Output of a DFT surrogate for possibly hypothetical materials (not first-principles results)

compound	functional	remark	W_sep [J/m²]
InGaSb2(100) [zincblende (110)]/bismuth telluride (0001) junction	ML-r2SCAN+rVV10	this method failed a lab check	0.3
P21/c XeF4(10-2) on R-3m RbLaS2(0001)	ML-r2SCAN+rVV10	this method failed a lab check	0.8